A fitted model's guesses (not calculations):

Within ML-r2SCAN meta-GGA, orthorhombic ZrNb8BiPd3 (Pmma, orthorhombic) is found to have a R at λ = 450 nm of 57.5 %.
monoclinic Mg2Pt2Al3 (C2/m, monoclinic) was studied in ML-r2SCAN meta-GGA, where its R at λ = 450 nm equals 53.2 %.
Within ML-r2SCAN meta-GGA, rhombohedral Ca2YAg2Ga2 (R-3m, rhombohedral) is found to have a R at λ = 450 nm of 44.9 %.
tetragonal SrRh5Y4 (P4/mmm, tetragonal) was studied in ML-r2SCAN meta-GGA, where its R at λ = 450 nm equals 34.4 %.